ML estimates:

Q: What does an ML model of the study of a defect (r2SCAN+rVV10, against HSE06's band edges) give for silicon in an interstitial position (Si_i) in cubic ordered Cd0.875Zn0.125Te (space group F-43m) (remark: further charges may be stable)?
A: The defect's formation energy in mid-gap, under the growth that favours it is 2.79 eV.

Q: What does ML-r2SCAN+rVV10 with HSE06 band edges give for a vacant hafnium site (VHf) in Ruddlesden–Popper Ba3Hf2S7 (space group I4/mmm) (in the growth regime where the defect forms most readily) (remark: further charges may be stable)?
A: The formation energy with Fermi level in mid gap is 2.04 eV.

Q: What does ML-r2SCAN with HSE06 band edges give for antisite nitrogen on the magnesium sublattice (NMg) in rhombohedral MgWSiN4 (space group R3) (in the growth regime where the defect forms most readily) (remark: further charges may be stable)?
A: The formation energy with Fermi level in mid gap is 5.72 eV.

Q: What does ML-r2SCAN with HSE06 band edges give for a fluorine atom occupying an oxygen lattice site (FO) in monoclinic Ba2GeO4 (space group P21/c) (in the growth regime where the defect forms most readily) (remark: further charges may be stable)?
A: The formation energy with Fermi level in mid gap is 0.62 eV.